Predictions of a model fitted to DFT for possibly hypothetical materials

We ran ML-r²SCAN on Li6Ga3Ni2BPd24 (Cm) and found that its intrinsic resistivity at 300 K is 22 μΩ cm. We ran ML-GGA-PBEsol on Ag4Pd2O (P21/c) and found that its intrinsic resistivity at 300 K is 13 μΩ cm. We ran ML-r²SCAN on Pd5Au6Sn (Immm) and found that its intrinsic resistivity at 300 K is 7 μΩ cm. We ran ML-r²SCAN on Mg2Pt3Ge (P63/mmc) and found that its intrinsic resistivity at 300 K is 22 μΩ cm. We ran ML-r²SCAN on Hf2GeSi (Amm2) and found that its intrinsic resistivity at 300 K is 21 μΩ cm. We ran ML-r²SCAN on Ni4GaN3 (P63/mmc) and found that its intrinsic resistivity at 300 K is 40 μΩ cm. We ran ML-r²SCAN on Nd2GeSe (P4/mmm) and found that its intrinsic resistivity at 300 K is 34 μΩ cm. We ran ML-r²SCAN on PtTi4N3 (R-3m) and found that its intrinsic resistivity at 300 K is 53 μΩ cm. We ran ML-PBEsol + SOC on ThCoSi3 (I4mm) and found that its intrinsic resistivity at 300 K is 29 μΩ cm. We ran ML-r²SCAN on La3AlGa2Si3 (P4/mmm) and found that its intrinsic resistivity at 300 K is 49 μΩ cm. When Mg8Pd3Pt8Rh (Immm) is calculated with ML-PBEsol + SOC, the intrinsic resistivity at 300 K is 11 μΩ cm. We ran ML-r²SCAN on Ca3ScPd4 (Pmmm) and found that its intrinsic resistivity at 300 K is 9 μΩ cm. When BaZnSi (P63/mmc) is calculated with ML-r²SCAN, the intrinsic resistivity at 300 K is 74 μΩ cm. When DyAgHf (P63/mmc) is calculated with ML-r²SCAN, the intrinsic resistivity at 300 K is 76 μΩ cm. When Ba4Ga10Fe3Au3 (F-43m) is calculated with ML-r²SCAN, the intrinsic resistivity at 300 K is 149 μΩ cm. We ran ML-GGA-PBEsol on ScFe6Mg6 (P6/mmm) and found that its intrinsic resistivity at 300 K is 43 μΩ cm. When Sc3Zr2Bi3 (P21) is calculated with ML-PBEsol + SOC, the intrinsic resistivity at 300 K is 86 μΩ cm. We ran ML-r²SCAN on Nb8Hg2Ga (R-3m) and found that its intrinsic resistivity at 300 K is 75 μΩ cm. When Y3Ta8Ti2Ge3Ir11 (C2/m) is calculated with ML-GGA-PBEsol, the intrinsic resistivity at 300 K is 82 μΩ cm. When VMn2Pd5 (Pbam) is calculated with ML-PBEsol + SOC, the intrinsic resistivity at 300 K is 21 μΩ cm. When BaIrIn2 (Cmcm) is calculated with ML-PBEsol + SOC, the intrinsic resistivity at 300 K is 38 μΩ cm. When Y4Ru3Zn (P4/mmm) is calculated with ML-r²SCAN, the intrinsic resistivity at 300 K is 12 μΩ cm. We ran ML-PBEsol + SOC on ZrBr3 (P63/mcm) and found that its intrinsic resistivity at 300 K is 115 μΩ cm. We ran ML-r²SCAN on Ho4PtAs3 (Pmm2) and found that its intrinsic resistivity at 300 K is 52 μΩ cm. We ran ML-GGA-PBEsol on Au4Be3 (I4/mmm) and found that its intrinsic resistivity at 300 K is 9 μΩ cm. We ran ML-r²SCAN on Cr3FeIr12 (P4/mmm) and found that its intrinsic resistivity at 300 K is 15 μΩ cm. We ran ML-PBEsol + SOC on TaPt3 (Pmmn) and found that its intrinsic resistivity at 300 K is 42 μΩ cm. We ran ML-r²SCAN on Hf9O2N4 (P-3c1) and found that its intrinsic resistivity at 300 K is 63 μΩ cm. When SrHg13 (Fm-3c) is calculated with ML-r²SCAN, the intrinsic resistivity at 300 K is 67 μΩ cm. We ran ML-GGA-PBEsol on NbTcCo4 (F-43m) and found that its intrinsic resistivity at 300 K is 58 μΩ cm. When Mg2VIr3 (Cmmm) is calculated with ML-r²SCAN, the intrinsic resistivity at 300 K is 18 μΩ cm. When Zr9Sc8PSe5S4 (P31m) is calculated with ML-r²SCAN, the intrinsic resistivity at 300 K is 93 μΩ cm.